# Surrogate-model predictions

(110)-oriented Ga₁₆ZnMg₇Si₈As₃₂ surface (#121), from the bulk band edges / ML-r²SCAN+rVV10 / ionization energy: 5.24 eV
(10-17)-oriented CuMn₆Rb₅Se₉ surface (#146), from the bulk band edges / ML-DFT-HSE06 / ionization energy: 4.72 eV
(11-21)-oriented CuAgF₃ surface (#194), from the bulk band edges / ML-DFT-HSE06 / ionization energy: 7.91 eV
(0001)-oriented Hf₂N₂S surface (#164), from the bulk band edges / ML-DFT-HSE06 / ionization energy: 6.73 eV
Ge3As2Te6 (P63mc), (10-12) surface, from the bulk band edges / ML-DFT-HSE06 / ionization energy: 4.62 eV
Sr2ZnNP (Cmc21), (132) surface, from the bulk band edges / ML-r²SCAN+rVV10 / ionization energy: 2.97 eV
(110)-oriented IrMgNaH₆ surface (#216), from the bulk band edges / ML-DFT-r2SCAN / ionization energy: 6.73 eV
(100)-oriented Mn₃Sb₄N₄Li₁₀O₂S₈ surface (#2), from the bulk band edges / ML-DFT-HSE06 / ionization energy: 5.01 eV